{"compound": "silicon scandium aluminum oxynitride glass (Sc/(Si+Sc+Al) = 0.24, Al/(Si+Sc+Al) = 0.16, N/(N+O) = 0.26)", "method": "ML-DFT-r2SCAN", "remark": "a learned potential made the glass", "formation energy per atom [eV atom⁻¹]": -2.58}
{"compound": "Cs10LiPd4Nb4AsTe20", "space_group": "C2", "method": "ML-r²SCAN+rVV10", "estimated Eg [eV]": 0.71}